Approximate values: calculated results with some random noise added.

For a C-on-Si antisite defect paired with a substitutional As impurity at the Si site in 4H-silicon carbide (remark: at or just beyond a band edge in HSE06), the (-1/+1) transition level above the valence band at the approximate HSE level of theory is about 3.3 eV.
The conduction band offset of YN with respect to GeAsSe that approximate r²SCAN+rVV10 with HSE06 band edges assigns to Fm-3m YN(100) on Pnna GeAsSe(001) is -0.03 eV.
The entry for MoTeSe/PtTeS bilayer records the approximate r²SCAN+rVV10 with HSE06 band edges conduction band offset of MoTeSe with respect to PtTeS as about 1.2 eV.
Estimated n-type Schottky barrier for the ZrSi–Si(001) interface, with P segregation (remark: this method failed its lab check) (approximate r²SCAN with HSE06 band edges): about 0.36 eV.
[approximate PBE0] The binding energy of the complex (Mg_{Zn}[0] + Mg_{Zn}[0] -> (Mg_{Zn}–Mg_{Zn})[0], > 0 is attractive) for a substitutional Mg impurity at the Zn site paired with a substitutional Mg impurity at the Zn site in wurtzite zinc oxide is 0.52 eV.
Within approximate PBE0, the (-2/0) transition level above the valence band for a substitutional Ge impurity at the La site paired with a substitutional F impurity at the O site in A-type lanthanum oxide (remark: the host may rearrange around F_O–Ge_La(-2)) comes to about 4.52 eV.
Note that the approximate HSE highest transition-state energy among solute hops for v_{Zr}-mediated In_{Zr} diffusion in monoclinic zirconia (P21/c, no. 14, charge state -5) (remark: The guest and the vacancy have formal charges of one sign, so they may repel, and be kept together only by the definition) is 1.53 eV.
Based on approximate PBE0, the (-2/-1) double acceptor level above the valence band for La on Al's site next to a vacancy of O in alpha-Al2O3 (R-3c) is estimated at 8.4 eV.
Within approximate HSE, the binding energy of the complex (neutral pair from neutral constituents, > 0 is attractive) for a substitutional N atom paired with a substitutional B atom in cubic diamond (carbon) comes to about 6.1 eV.
